Surrogate-model predictions

Pm-3m RbAu (100) on a Pnma SrSnO3 (010) substrate by surrogate r²SCAN+rVV10 -> ideal work of separation 1.18 J/m²
P6422 TaSi2 (0001) on a Pm-3m ScPt (111) substrate by surrogate r²SCAN+rVV10 -> ideal work of separation 3.6 J/m²
Fm-3m Pt (110) on a P42/nmc HfO2 (001) substrate by surrogate r²SCAN+rVV10 (remark: this method failed a lab check: work of separation) -> ideal work of separation 1.46 J/m²
Pm-3m Ti3InN (110) on a P-3m1 Zr5Te6 (11-20) substrate by surrogate r²SCAN+rVV10 -> ideal work of separation 2.86 J/m²
Pm-3m TiIr3 (100) on an I4/mcm Ta2Si (101) substrate by surrogate r²SCAN+rVV10 -> ideal work of separation 5.59 J/m²
I-42d CuInS2 (110) on a P21/c SrNb2O6 (010) substrate by surrogate r²SCAN+rVV10 -> ideal work of separation 0.55 J/m²
Pm-3n Mo3Si (100) on an Im-3m W (110) substrate by surrogate r²SCAN+rVV10 -> ideal work of separation 4.91 J/m²
P-3m1 Ho2O2Se (01-11) on a P-3m1 ThCu2P2 (10-11) substrate by surrogate r²SCAN+rVV10 -> ideal work of separation 1.17 J/m²
Fd-3m HfW2 (111) on a R-3m RbDyO2 (0001) substrate by surrogate r²SCAN+rVV10 (remark: this method failed a lab check: work of separation) -> ideal work of separation 0.5 J/m²
P63/mmc Zr (10-11) on an Immm Rb2PtS2 (011) substrate by surrogate r²SCAN+rVV10 (remark: this method failed a lab check: work of separation) -> ideal work of separation 1.25 J/m²
TiAl(101) on LiF(110) (rock salt structure) by surrogate r²SCAN+rVV10 (remark: this method failed a lab check: a work of adhesion's change between two substrates) -> ideal work of separation 0.72 J/m²
Mg(0001) on ZnTiO3(10−14) (ilmenite structure) by surrogate r²SCAN+rVV10 (remark: this method failed a lab check: a work of adhesion's change between two substrates) -> ideal work of separation 1.2 J/m²